Estimates from a network trained on simulations for known or invented materials (not calculations).

Calculations on MgO2 (space group P63mc) with ML-HSE yield a predicted bandgap energy of 5.22 eV. With ML-HSE, we obtain for CdBaOS (space group No. 119) a predicted bandgap energy of 2.57 eV.